Estimates for ideal, clean interfaces

V₈N(100) deposited on RuAl(100) / estimated r2SCAN+rVV10 / W_sep 7.07 J m-2
Au(110) deposited on HfN(100) / estimated r2SCAN+rVV10 / W_sep 2.37 J m-2
As₂Te₃(100) deposited on Cu₂ZnSiS₄(110) / estimated r2SCAN+rVV10 / W_sep 0.28 J m-2
MgAg(110) deposited on monoclinic MoO₂(10-1) / estimated r2SCAN+rVV10 / W_sep 1.95 J m-2
bcc W(110) deposited on Co₂FeAl(111) / estimated r2SCAN+rVV10 / W_sep 5.15 J m-2
ZrB₂(0001) deposited on AgInSe₂(103) / estimated r2SCAN+rVV10 (remark: this method failed a lab check: work of separation) / W_sep 2.96 J m-2
F-43m AlP(110) on R-3m NaYS2(10-11) / estimated r2SCAN+rVV10 / W_sep 0.78 J m-2
AgCuS(010) deposited on ThNiSn(110) / estimated r2SCAN+rVV10 / W_sep 2.11 J m-2
GdSb(100) deposited on LaPb₃(100) / estimated r2SCAN+rVV10 / W_sep 1.21 J m-2
YSF(0001) deposited on BaZnOS(110) / estimated r2SCAN+rVV10 / W_sep 1.1 J m-2
Fm-3m Co2FeSi(110) on Pm-3m NbRh3(100) / estimated r2SCAN+rVV10 / W_sep 5.03 J m-2
P63/mmc MoS2(0001) on Fm-3m Rb2S(110) / estimated r2SCAN+rVV10 / W_sep 0.33 J m-2
CoGe₂(111) deposited on Li₂Te(111) / estimated r2SCAN+rVV10 (remark: this method failed a lab check: work of separation) / W_sep 0.42 J m-2
TiAlN₂(001) [rock salt (100)] deposited on Cu₃Ge(001) / estimated r2SCAN+rVV10 / W_sep 2.05 J m-2
Co₂FeGa(100) deposited on Al₄C₃(0001) / estimated r2SCAN+rVV10 (remark: this method failed a lab check: work of separation) / W_sep 2.56 J m-2
Pm-3m LuMg(100) on Fd-3m C(100) / estimated r2SCAN+rVV10 (remark: this method failed a lab check: work of separation) / W_sep 5.27 J m-2